# Predictions of a model fitted to DFT for known or invented materials

ML-r2SCAN+rVV10 run on non-crystalline Si0.55Zn0.45O1.55 (remark: a learned potential made the glass) finished: energy of formation ΔEf = -2.46 eV atom⁻¹